Compound & Theory & Remark & Formation energy E_f [eV/atom] \\
\hline
amorphous Si84B11Hf5 & ML-r2SCAN & a learned potential made the glass & 0.23 \\
amorphous 34.6In2O3-22.8P2O5-42.5SiO2 (mol%) & ML-r2SCAN+rVV10 & a learned potential made the glass & -2.34 \\
amorphous Al43La35Ta22 oxide & ML-r2SCAN+rVV10 & a learned potential made the glass & -3.42 \\
amorphous Ge26Se39Te35 & ML-r2SCAN+rVV10 & a learned potential made the glass & -0.07 \\
amorphous Zr93Ni7 oxide & ML-r2SCAN+rVV10 & a learned potential made the glass & -3.59 \\
amorphous 51SnO2-25WO3-24SiO2 (mol%) & ML-r2SCAN+rVV10 & a learned potential made the glass & -2.10 \\
amorphous 78SrO-22SiO2 (mol%) & ML-r2SCAN+rVV10 & a learned potential made the glass & -3.16 \\
amorphous Ge7Se66Te27 & ML-r2SCAN+rVV10 & a learned potential made the glass & 0.04 \\
amorphous In17Te69Se14 & ML-r2SCAN+rVV10 & a learned potential made the glass & -0.11 \\
amorphous Hf38Ge31Te31 & ML-r2SCAN+rVV10 & a learned potential made the glass & -0.49 \\
amorphous 81.8Ga2O3-18.2SiO2 (mol%) & ML-r2SCAN+rVV10 & a learned potential made the glass & -2.11 \\
amorphous Zr69B31 & ML-r2SCAN & a learned potential made the glass & -0.22 \\
amorphous 85TeO2-15TiO2 (mol%) & ML-r2SCAN+rVV10 & a learned potential made the glass & -1.40 \\
amorphous As14Sb86 & ML-r2SCAN+rVV10 & a learned potential made the glass & 0.11 \\
amorphous Mg77W23 oxide & ML-r2SCAN+rVV10 & a learned potential made the glass & -2.70 \\
amorphous 58.7Al2O3-41.3SnO2 (mol%) & ML-r2SCAN+rVV10 & a learned potential made the glass & -2.75 \\